## amorphous Si44Sr32Li24 oxynitride with 32% N
ML-HSE06 results
remark: a learned potential made the glass
predicted bandgap with tail states: 3.77 eV

## monolayer HfS2 contacted by ZrSiSe
ML-r²SCAN+rVV10 results
Wad (unrelaxed): 0.25 J/m²

## rhombohedral Pu2In3O4 (space group #166)
ML-r²SCAN+rVV10 results
predicted energy gap: 0.00 eV

## CuHgCr4S8 (space group F-43m), (311) surface
ML-r2SCAN results
surface energy γ: 0.73 J/m²

## rhombohedral As2Te2Se (space group #166), Ge substituting for As
an ML model of the study of a defect (r²SCAN+rVV10, against HSE06's band edges) results
remark: further charges may be stable
ΔEf of the defect at midgap under optimal growth conditions for its formation: 0.33 eV

## monoclinic SnMg3SrN4 (space group #8)
ML-r²SCAN+rVV10 results
rigidity modulus: 65 GPa

## Au3IrZn4 (space group P4/mmm)
ML-r2SCAN results
predicted energy gap: 0.00 eV

## cubic SrTe(100) on top of γ-Li3PO4(110), lattice match 2
ML-r²SCAN+rVV10 results
remark: this method failed a lab check
work of separation (WoS): 0.47 J/m²

## ZnO/In0.25Al0.3125Ga0.4375N on ZnO(10−10)
ML-HSE06 + spin-orbit coupling results
remark: this method failed a lab check
valence band discontinuity ΔEv (positive if higher in ZnO): 0.05 eV

## tetragonal AlGa4 (space group #123)
ML-r2SCAN results
rigidity modulus: 9.7 GPa

## orthorhombic Pb2Pd3As (space group #36)
ML-r2SCAN results
plasma frequency: 3.28 eV

## MgHfSbCu (space group F-43m)
ML-r2SCAN results
plasma frequency: 3.94 eV

## orthorhombic Pt3SnNb2MgO14 (space group #26)
ML-r2SCAN results
compression modulus: 183 GPa

## Cr(110)/AlN(10−10) interface
ML-r²SCAN+rVV10 results
remark: this method failed a lab check
interfacial cleavage energy: 2.84 J/m²

## PdSn4/ZnO(000-1) interface
ML-r2SCAN results
specific interfacial energy: 0.85 J/m²

## IrSi/diamond(001) interface
ML-r²SCAN with HSE06 band edges results
remark: this method failed a lab check
Schottky barrier Φn: 4.78 eV

## trigonal Mn2CSe2(01-12) surface (space group #164)
ML-r2SCAN results
surface energy γ: 0.43 J/m²

## rhombohedral Sn3Fe2TiBaAs (space group #148)
ML-r2SCAN results
compression modulus: 58 GPa

## a-SiO2/a-HfO2 interface with Ag–Mo oxide interlayer (cation ratio 50:50)
ML-r2SCAN results
remark: a learned potential made the glass; this method failed a lab check; the HfO2 is largely crystalline
ΔVt: -0.678 V

## crystalline IrRu deposited on HfSiO4
ML-r2SCAN results
remark: a learned potential made the glass; this method failed a lab check
effective metal work function: 5.11 eV

## cubic Cd3MgS4 (space group #215)
ML-r²SCAN and r²SCAN+rVV10 results
static dielectric constant κ: 8.1

## HgI (space group I4/mmm)
ML-r2SCAN results
ΔEf: -0.29 eV per atom

## orthorhombic Hf16O31(111) surface (space group #42)
ML-r2SCAN results
surface energy γ: 1.26 J/m²

## amorphous Fe79Co13B8
ML-r2SCAN results
remark: a learned potential made the glass
per-atom formation energy: 0.08 eV per atom